Neural-network predictions for materials that may not exist (not first-principles results):

non-crystalline Al0.53Mg0.24Si0.14Ti0.09O1.495 by ML-DFT-r2SCAN (remark: a learned potential made the glass) → predicted Eg including tail states 3.36 eV
Cu2CdGeSe4(103)/InSb(100) interface, lattice match 2 by ML-r2SCAN+rVV10 (remark: this method failed a lab check) → W_sep 0.93 J/m^2
WScC [P3m1, no. 156] by ML-DFT-r2SCAN → plasma energy ħω_p 3.92 eV
monolayer BiOI on ZrSiSe by ML-r2SCAN+rVV10 → unrelaxed W_sep 0.24 J/m^2
non-crystalline Ti0.59Nb0.27Bi0.14O2.065 by ML-DFT-r2SCAN (remark: a learned potential made the glass) → static dielectric constant 30.4
CaBa2Rh3 [P4/mmm, no. 123] by ML-DFT-r2SCAN → rigidity modulus 19.4 GPa
Sr2Ag5Al3 [Ibam, no. 72], (110) facet by ML-RPBE → ΔE_ads(CO) at the RPBE level -0.55 eV
AlSb/In0.5Al0.5Sb (substrate: AlSb(001)) by ML-HSE06 with spin–orbit coupling (remark: this method failed a lab check) → Ev(first layer) - Ev(second layer) -0.35 eV
La3BiO6 [R-3, no. 148], interstitial lithium atom (Li_i) by an ML model of the study of a defect (r2SCAN, against HSE06's band edges) (remark: further charges may be stable) → defect formation energy E_f (EF at midgap, most favorable chemical potentials) 1.32 eV
BaCoWO6 [C2, no. 5] by ML-r2SCAN+U and HSE06 → static k value 16.0
strontium monoselenide [Fm-3m, no. 225], substitutional lanthanum impurity at the strontium site (La_Sr) by ML-r2SCAN+rVV10 with HSE06 band edges (remark: further charges may be stable) → E(+1/0) - E_VBM 3.00 eV
amorphous ZrO2 with a V3In metal gate by ML-DFT-r2SCAN (remark: a learned potential made the glass; this method failed a lab check) → EWF 3.99 eV
La2GeIn [Fm-3m] by ML-DFT-r2SCAN → plasma energy ħω_p 3.77 eV
Y3FeInS7 [P63, no. 173] by ML-DFT-r2SCAN → formation enthalpy -1.70 eV/atom
RhAs on 3C-SiC(110) by ML-DFT-r2SCAN → interfacial energy γ 1.66 J/m^2
BaOs2P2 [I4/mmm, no. 139], (105) facet by ML-DFT-r2SCAN → surface energy γ 1.24 J/m^2
Al2TeO2 [I41md, no. 109], (103) facet, from the bulk band edges by ML-r2SCAN+rVV10 → ionization energy 5.88 eV
amorphous Al2O3 with a crystalline Ti3Hf metal gate, with 4.5 interfacial O atoms per nm² by ML-DFT-r2SCAN (remark: a learned potential made the glass; this method failed a lab check) → EWF 3.58 eV
Pt(111)/Sm2O2Se(01-11) by ML-r2SCAN+rVV10 with HSE06 band edges (remark: this method failed a lab check; 4f levels left out) → n-type barrier height 1.87 eV
Ce3LiSiS7 [P21/c], at 300 K by ML-DFT-r2SCAN → lattice contribution to thermal conductivity in the isotopically pure limit 1.73 W/m-K
Hf2Ni4ZnAl [P-3m1, no. 164] by ML-r2SCAN, quasi-harmonic to first order → direction-averaged linear expansion coefficient αL(300 K) computed with the r2SCAN functional 9.9 10⁻⁶/K
Y2ZrPd9 [P4/mmm, no. 123] by ML-DFT-r2SCAN → plasma energy ħω_p 3.92 eV
In0.25Ga0.75P/InP (substrate: In0.375Al0.625As(001)) by ML-HSE06 with spin–orbit coupling (remark: this method failed a lab check) → Ev(first layer) - Ev(second layer) 0.20 eV
amorphous Sn85Zn9Mg6 oxide by ML-DFT-r2SCAN (remark: a learned potential made the glass) → static dielectric constant 14.5